| Compound | Space group | Theory | Bulk modulus [GPa] |
|---|---|---|---|
| triclinic Cs8K8Pb15IrCl48 | P1 | ML-r2SCAN+rVV10 | 19.5 |